| Formula | Space group | System | Method | Remark | Formation energy (charge +1, Fermi level at VBM) [eV] |
|---|---|---|---|---|---|
| Ag4HgGe2Te7 | Cc | Hg_Ag, in the growth regime where the defect forms most readily | ML-r2SCAN with HSE06 band edges | further charges may be stable | -0.14 |
| SrZr(VO4)2 | P-1 | C on O's site, in the growth that favours it most | ML-r2SCAN with HSE06 band edges | further charges may be stable | 2.36 |